Estimated by a model fitted to DFT

[estimated r2SCAN] GaAs (space group F-43m), Br on As moving with a neighbouring V_As in the -2 charge state, zinc-blende: diffusion barrier = 2.97 eV